Every entry in this file is a machine-learned estimate of what the listed functional would return, not a calculated or measured result. Some random noise has been added.

For NiAl(110) bonded to TiO2-terminated SrTiO3(001) with B at a dose of 6.6e14 cm^-2 in between (remark: not checked against measurements), we find the surrogate r2SCAN relaxed separation energy per unit area to be about 1.84 J/m2.
Property: relaxed work of separation (impurity left on the energetically preferred surface); system: Ta(110) bonded to tetragonal zirconia-structured ZrO2(101) with 1.0e15 atoms/cm² of C in between (remark: this method failed a lab check: a work of adhesion's change between two substrates); surrogate r2SCAN+rVV10 value: 0.5 J/m2.
For Pt(111) on TiSi-terminated Ti5Si3(0001) with S at an areal density of 6.3 nm^-2 between them (remark: not checked against measurements), the impurity-modified work of separation at the surrogate r2SCAN level of theory is 1.43 J/m2.
The surrogate r2SCAN+rVV10 film-substrate work of separation (including relaxation, with the impurity remaining on the surface where it is more stable) for an interface holding 0.19 ML of S between Al(001) and C54-structured TiSi2(111) (remark: this method has passed no lab check, and failed one on pairs that react) is 1.6 J/m2.
Surrogate HSE06 | a substitutional In impurity at the Ti site adjacent to an interstitial vanadium atom in antiferrodistortive TiSrO3 | binding energy (positive if they attract) (between neutral defects) | 3.0 eV
The surrogate HSE06 prediction for the attachment energy (one extra neutral interstitial joining a neutral cluster, positive if bound) of one vanadium atom in an interstitial position bound to a monovacancy with four Sb substituted in its first shell in Si-I is 1.4 eV.
